Estimated by a model fitted to DFT

Ga(010) deposited on OsO2(101) (rutile structure) / surrogate r2SCAN+rVV10 (remark: this method has passed no lab check, and failed one on pairs that react) / work of separation 2.19 J m-2
Fm-3m Fe3Al(100) on I4/mcm Fe2B(101) / surrogate r2SCAN+rVV10 / work of separation 4.65 J m-2
Ge(110) covered by Zr3Si(110) / surrogate r2SCAN+rVV10 (remark: this method failed a lab check: work of separation) / work of separation 3.43 J m-2
Pm-3m Sc3InN(100) on P63/mmc Cd(10-11) / surrogate r2SCAN+rVV10 / work of separation 1.96 J m-2
Ta4AlC3(0001) covered by Nb3Te(111) / surrogate r2SCAN+rVV10 / work of separation 3.81 J m-2
InTaO4(110) covered by KCl(110) / surrogate r2SCAN+rVV10 / work of separation 0.55 J m-2
Pm-3m SrMg(110) on I4mm Pb2ZrTiO6(100) [perovskite (110)] / surrogate r2SCAN+rVV10 (remark: this method failed a lab check: work of separation) / work of separation 2.34 J m-2
KTbS2(10-14) covered by Sc2Te3(001) / surrogate r2SCAN+rVV10 / work of separation 0.54 J m-2
Fd-3m LuRh2(110) on F-43m YNiSb(110) / surrogate r2SCAN+rVV10 (remark: this method failed a lab check: work of separation) / work of separation 2.85 J m-2
NdPt2(100) covered by CoSi2(110) / surrogate r2SCAN+rVV10 / work of separation 3.38 J m-2
NaH(100) covered by Sc4C3(100) / surrogate r2SCAN+rVV10 / work of separation 1.05 J m-2
P63/mmc NiAs(10-10) on P2/c ScTaO4(010) / surrogate r2SCAN+rVV10 (remark: this method failed a lab check: work of separation) / work of separation 0.36 J m-2